Formula; Symmetry; System; Functional; Remark; Result
amorphous 40.5TiO2–36.8PbO–15.3La2O3–7.4Bi2O3 (mol%); -; -; ML-r2SCAN+rVV10; a learned potential made the glass; formation energy -2.72 eV/atom
Sc3RuC4 on top of Si(110); -; -; ML-r2SCAN with HSE06 band edges; this method failed a lab check; electron barrier 0.41 eV
Gd3GaO6; R-3; -; ML-r2SCAN; -; formation energy -3.32 eV/atom
AcDy15O8F32; P1; (01-1) surface; ML-r2SCAN+rVV10; -; surface energy 0.92 J/m2